Properties predicted by machine learning for real and hypothetical materials (not calculations):

Within ML-r²SCAN+rVV10, monoclinic CdZn7P16 in C2, #5 (temperature: 300) is found to have a mean lattice thermal conductivity with one isotope of each element at 300 K by the Boltzmann equation in r2SCAN of 9.1 W/(m K).
PrBi2O4Br in P63/mmc (at 300 K) was studied in ML-DFT-r2SCAN, where its isotopically pure lattice thermal conductivity equals 5.7 W/(m K).
monoclinic Mn3Cu4Ag2Sn3Te6Se6 in C2, #5 (T/K = 300) was studied in ML-r²SCAN+rVV10, where its isotopically pure lattice thermal conductivity equals 1.37 W/(m K).
Within ML-r²SCAN+rVV10, monoclinic Sr3Th2HfP6 in C2/m, #12 (temperature: 300) is found to have a mean lattice thermal conductivity with one isotope of each element at 300 K by the Boltzmann equation in r2SCAN of 6.0 W/(m K).
Within ML-DFT-r2SCAN, monoclinic Al3F11 in C2/c, #15 (T/K = 300) is found to have an isotopically pure lattice thermal conductivity of 6.5 W/(m K).
Within ML-DFT-r2SCAN, tetragonal Sr2SnGeP4 in I-4, #82 (T/K = 300) is found to have an isotopically pure lattice thermal conductivity of 0.93 W/(m K).
Within ML-DFT-r2SCAN, orthorhombic TbAlP2O8 in Cmcm, #63 (T/K = 300) is found to have an isotopically pure lattice thermal conductivity of 7.2 W/(m K).
triclinic SrZn13S14 in P-1, #2 (T/K = 300) was studied in ML-DFT-r2SCAN, where its isotopically pure lattice thermal conductivity equals 4.2 W/(m K).
Within ML-DFT-r2SCAN, tetragonal CsFeAs in P4/nmm, #129 (T/K = 300) is found to have an isotopically pure lattice thermal conductivity of 2.69 W/(m K).
Within ML-r²SCAN+rVV10, tetragonal Ca4Fe2Se4I5 in I4/m, #87 (T/K = 300) is found to have an isotopically pure lattice thermal conductivity of 0.79 W/(m K).
tetragonal Al4SnAs2Te in I-42m, #121 was studied in ML-DFT-r2SCAN, where its mean lattice thermal conductivity with one isotope of each element at 300 K by the Boltzmann equation in r2SCAN equals 33 W/(m K).
monoclinic C14H19ClO in P2_1/m, #11 (T/K = 300) was studied in ML-DFT-r2SCAN, where its isotopically pure lattice thermal conductivity equals 1.34 W/(m K).
orthorhombic DyNi(WO4)(OCs)3 in Pnma, #62 (T/K = 300) was studied in ML-r²SCAN+U, where its isotopically pure lattice thermal conductivity equals 1.11 W/(m K).
rhombohedral CuMgO2 in R-3m, #166 (temperature: 300) was studied in ML-DFT-r2SCAN, where its mean lattice thermal conductivity with one isotope of each element at 300 K by the Boltzmann equation in r2SCAN equals 25.1 W/(m K).
triclinic ScPS4 in P-1, #2 (T/K = 300) was studied in ML-r²SCAN+rVV10, where its isotopically pure lattice thermal conductivity equals 3.5 W/(m K).
monoclinic CsKBaSiTe4 in C2/c, #15 (temperature: 300) was studied in ML-DFT-r2SCAN, where its mean lattice thermal conductivity with one isotope of each element at 300 K by the Boltzmann equation in r2SCAN equals 0.271 W/(m K).